| Formula | Symmetry | Functional | Imaginary part of the dielectric constant due to interband transitions at 1.5 eV |
|---|---|---|---|
| monoclinic NbPt3Si | C2/m | ML-DFT (r2SCAN) | 30.3 |
| trigonal As2Au2BaLa | P-3m1 | ML-r2SCAN+rVV10 | 10.1 |
| orthorhombic Ga11Sr3 | Immm | ML-DFT (r2SCAN) | 27.3 |
| tetragonal AgAlPd6 | P4/mmm | ML-DFT (r2SCAN) | 21.0 |
| tetragonal HfPd6Sb | P4/mmm | ML-DFT (r2SCAN) | 26.8 |
| orthorhombic Pd2Pt3Sn | Cmcm | ML-DFT (r2SCAN) | 29.5 |
| cubic AuRhSm4 | F-43m | ML-DFT (r2SCAN) | 25.1 |
| tetragonal CdIn5Ir | P4/mmm | ML-DFT (r2SCAN) | 38.4 |
| Hf3Pd2Cu | P4/mmm | ML-DFT (r2SCAN) | 17.0 |
| Sr2Zn4Al3Ge | P-4m2 | ML-DFT (r2SCAN) | 17.2 |
| orthorhombic Cr5GaV6 | Immm | ML-DFT (r2SCAN) | 20.4 |
| YMg8Rh4 | I4/mmm | ML-DFT (r2SCAN) | 16.0 |
| tetragonal Ru5Si3 | P4/mmm | ML-DFT (r2SCAN) | 22.3 |
| Ba3Ag2Ga4 | C2/m | ML-DFT (r2SCAN) | 19.8 |
| DyYCo2BRu2 | P4/mmm | ML-DFT (r2SCAN) | 24.1 |
| tetragonal Ga4LaPd3Sr2 | P-4m2 | ML-DFT (r2SCAN) | 21.2 |
| orthorhombic Cu2La2Si3 | Amm2 | ML-DFT (r2SCAN) | 22.3 |
| La3GaPt8 | R3m | ML-DFT (r2SCAN) | 25.1 |
| tetragonal In3Nb4ScY2 | P-4m2 | ML-DFT (r2SCAN) | 26.5 |
| Mg3Tl | Fm-3m | ML-DFT (r2SCAN) | 42.8 |
| tetragonal Co9Ga7Ge10Mn2 | I4/m | ML-DFT (r2SCAN) | 22.0 |
| tetragonal Co2In5Mg | P42/m | ML-DFT (r2SCAN) | 26.5 |
| La3Np2Ni3Ge3H9 | Pnma | ML-DFT (r2SCAN) | 17.4 |
| monoclinic Al4Au5In2 | C2/m | ML-DFT (r2SCAN) | 32.5 |